Estimated by a model fitted to DFT

* Cu2CdGeTe4(110) (I-42m)/KDyS2(10-14) (R-3m) interface: ML-predicted r2SCAN+rVV10 W_sep 0.51 J/m^2
* BaSiF6(11-20) (R-3m)/BaMg2Sb2(10-11) (P-3m1) interface: ML-predicted r2SCAN+rVV10 W_sep 0.35 J/m^2
* Ga2Se3(010) (Cc)/Si3N4(10-10) (P31c) interface: ML-predicted r2SCAN+rVV10 W_sep 1.7 J/m^2
* Mo2N(100) (I4_1/amd)/C(111) (Fd-3m) interface: ML-predicted r2SCAN+rVV10 (remark: this method failed a lab check: work of separation) W_sep 5.15 J/m^2